Machine-learning estimates, not calculations

hexagonal La<sub>2</sub>O<sub>3</sub>, Ag-for-La substitution paired with an O-site vacancy by ML-HSE06 (remark: shallow levels aren't counted) => ε(2−/4−) − E<sub>v</sub> 5.19 eV
monoclinic HfO<sub>2</sub> (P2<sub>1</sub>/c), Ba-for-Hf substitution paired with a Te-for-O substitution by estimated HSE06 => pairing energy ((Ba<sub>Hf</sub>-Te<sub>O</sub>)<sup>2-</sup> from Ba<sub>Hf</sub><sup>2-</sup> + Te<sub>O</sub><sup>0</sup>, positive = bound) 0.93 eV
low quartz (SiO<sub>2</sub>), Mg-for-Si substitution paired with Na at an interstitial site by surrogate HSE06 (remark: shallow levels aren't counted) => ε(2+/1+) − E<sub>v</sub> 0.28 eV
B4 ZnO, S-for-O substitution paired with a Sn-for-Zn substitution by estimated HSE06 => pairing energy (neutral defects, positive = bound) -0.01 eV
BN (F-43m), Li on B's site next to interstitial Be by surrogate HSE06 (remark: shallow levels aren't counted) => E<sub>c</sub> − ε(0/1−) 0.3 eV
rutile TiO<sub>2</sub> (P4<sub>2</sub>/mnm), migration of the Si interstitial, neutral charge state by estimated r²SCAN => migration barrier 1.12 eV
diamond cubic Si (Fd-3m), Cr at an interstitial site paired with Fe at an interstitial site by estimated HSE06 => pairing energy (neutral defects, positive = bound) 0.56 eV
hexagonal GaN, C-for-N substitution paired with a La-for-Ga substitution by surrogate HSE06 (remark: shallow levels aren't counted) => ε(0/1−) − E<sub>v</sub> 1.55 eV
3C-SiC (F-43m), migration of the I interstitial, 3+ charge state by ML-predicted HSE06 => migration barrier 2.99 eV
cubic Sc<sub>2</sub>O<sub>3</sub> (Ia-3), W-for-Sc substitution paired with an O-site vacancy by surrogate HSE06 (remark: shallow levels aren't counted) => ε(3+/2+) − E<sub>v</sub> 2.99 eV
diamond-cubic C (Fd-3m), vacancy-assisted diffusion of substitutional Cr on C sites, 2- charge state by estimated HSE06 => migration barrier 7.65 eV
monoclinic ZrO2 (P21/c), Ca on Zr's site next to W on Zr's site by ML-HSE06 => pairing energy ((Ca<sub>Zr</sub>-W<sub>Zr</sub>)<sup>3-</sup> from Ca<sub>Zr</sub><sup>2-</sup> + W<sub>Zr</sub><sup>1-</sup>, positive = bound) -0.25 eV